These calculated values have been blurred a little, so none is exact.

The approximate HSE06 hybrid DFT value of the charge-state transition level (+4/+2) under the CBM for the H_i–Cl_C pair in 4H-SiC (P63mc, No. 186) (remark: Cl_C–H_i(+4) may not be converged) is about 3.23 eV.
The approximate HSE06 hybrid DFT data give the energy of the highest-lying transition state in which the impurity atom moves for vacancy-mediated indium diffusion on the zinc sublattice in ZnSe (charge state -1) as about 1.57 eV.
For the barrier to migration in the [0 1 0] direction for H migration by the interstitial mechanism in NiSi (Pnma, orthorhombic), the approximate r2SCAN meta-GGA value is about 0.49 eV.
The approximate HSE06 hybrid DFT value of the energy of the highest-lying transition state in which the impurity atom moves for vacancy-mediated scandium diffusion on the magnesium sublattice in MgO (charge state -1) is about 2.58 eV.
Using approximate HSE06 hybrid DFT, we find that the E_bind (positive if bound) for As_C^{+1} + N_C^{-1} -> (As_C–N_C)^{0} for the N_C–As_C pair in diamond (C) is 2.15 eV.
Based on approximate r2SCAN with HSE06 band edges, the n-type Schottky barrier for Mo2N deposited on Ga2AsSb(001) (remark: this method failed its lab check) is estimated at about 0.03 eV.
Approximate r2SCAN meta-GGA | a Nb3Ni gate electrode on amorphous ZrO2 (remark: a learned potential made the glass) | W_sep (unrelaxed) | about 3.16 J/m²
Our approximate HSE06 hybrid DFT estimate of the charge-state transition level (+5/+3) under the CBM for the Sn_In–N_O pair in cubic In2O3 (remark: N_O–Sn_In(+5) has rearranged away from the named sites; the host may rearrange around N_O–Sn_In(+5); N_O–Sn_In(+5) may not be converged; the host may rearrange around N_O–Sn_In(+3)) is 1.58 eV.
With the approximate r2SCAN meta-GGA functional, the activation barrier for migration along the (0 1 0) plane (upper bound) for diffusion of interstitial gallium in ordered Hf0.5Zr0.5O2 (Pc, No. 7, ordered ferroelectric, charge state +1) works out to 1.70 eV.
Based on approximate HSE06 hybrid DFT, the E_bind (positive if bound) for neutral defects for the V_O–Ba_Hf pair in monoclinic HfO2 (P21/c, No. 14) (remark: the host may rearrange around Ba_Hf(0)) is estimated at 7.26 eV.
In the case of a Si_Sc center in cubic Sc2O3, the charge-state transition level (+1/−1) referenced to the VBM from approximate r2SCAN meta-GGA is about 4.2 eV.
[approximate r2SCAN meta-GGA] The E_bind (positive if bound) for F_O^{+1} + Fe_Ga^{0} -> (F_O–Fe_Ga)^{+1} for the Fe_Ga–F_O pair in beta-Ga2O3 is 0.1 eV.
Property: ideal work of separation; system: ZrTe5(010)/NiAl(110); approximate r2SCAN+rVV10 value: 0.8 J/m².
Approximate r2SCAN+rVV10 puts the Wad (unrelaxed) for the Os(0001)–monolayer MoSi2N4 interface at about 0.8 J/m².
Next is As_Si in the film at the a-Ti0.62Si0.38/Si interface (sample 2, site 11, neighbors: 6 Ti, 2 Si), where approximate HSE06 + spin-orbit coupling puts the change in electron Schottky barrier height at about -0.14 eV.
With approximate r2SCAN+rVV10 with HSE06 band edges, the conduction band lineup (top layer measured from the bottom layer) for a vertical PbI2/PtSeTe heterostructure of monolayers is -0.88 eV.
The approximate r2SCAN (VASP, relaxed, force limit: 0.01) value of the change in electron Schottky barrier height for Sb_Si at the a-Ti0.62Si0.38/Si contact (plane 3, site 2, 4 Si neighbours, sample 2) is -0.36 eV.
